Surrogate-model predictions

formula; space group; system; theory; remark; result
θ-aluminium oxide; -; Hf dopant on an Al site neighboring a Be dopant on an Al site; ML-predicted DFT-HSE06; -; pairing energy for neutral defects (positive means attraction) 5.31 eV
4H-silicon carbide; P63mc; K dopant on a C site neighboring an Al dopant on a Si site; surrogate DFT-HSE06; shallow levels aren't counted; (+/2+) charge transition level above the VBM 1.07 eV
monoclinic hafnium dioxide; P21/c; Ni interstitial neighboring an I dopant on an O site; ML-DFT-HSE06; shallow levels aren't counted; (3+/4+) charge transition level above the VBM 0.8 eV